The numbers that follow are not calculations or measurements: all are machine-learned estimates of what the specified method would give. Some random noise has been added.

When Bi occupying one Ge site where a-Ho0.7Si0.3O1.41N0.16 meets Ge(100) (remark: an idealized interface; a learned potential made the glass) is treated with ML-r2SCAN meta-GGA, the bulk-to-interface segregation energy is about -0.4 eV.
The ML-r2SCAN meta-GGA number for the bulk-to-interface segregation energy of the Au interstitial located at the Si(100)/Zr5Pb3 boundary (remark: an idealized interface) is about -2.94 eV.
This section concerns Sn on a host lattice site located at the Ge(110)/HfGe boundary (remark: an idealized interface), whose segregation energy (minimum dopant energy over interface sites minus its energy within the semiconductor) in ML-r2SCAN meta-GGA is -0.4 eV.
Using ML-r2SCAN meta-GGA, we find that the dopant segregation energy (positive if the dopant prefers the semiconductor interior to every interface site) for one O atom in an interstitial position where Au3Zn (relaxed from COD 1510522) meets Si(111) (remark: an idealized interface) is -0.7 eV.
